* Bi [C2/m], Ti as a dilute alloying solute: ML-r²SCAN+rVV10 ΔH_sol (elemental solute reference) 0.83 eV
* Ni [R3̄m], Hf as a dilute alloying solute: ML-r²SCAN+rVV10 ΔH_sol (elemental solute reference) -0.86 eV
* Ag [Fm3̄m], S as a dilute alloying solute: ML-r²SCAN ΔH_sol (elemental solute reference) 0.40 eV
* bcc Ta, Cu as a dilute alloying solute: ML-r²SCAN ΔH_sol (elemental solute reference) 0.69 eV
* Au [Fm-3m], dilute Rh solute: ML-r²SCAN ΔH_sol (elemental solute reference) 0.53 eV
* Mg [P6₃/mmc], Zn as a dilute alloying solute: ML-r²SCAN ΔH_sol (elemental solute reference) 0.02 eV
* Mn [P4₁32], Al as a dilute alloying solute: ML-r²SCAN ΔH_sol (elemental solute reference) -0.66 eV
* Y [Fm-3m], dilute Cu solute: ML-r²SCAN ΔH_sol (elemental solute reference) 0.45 eV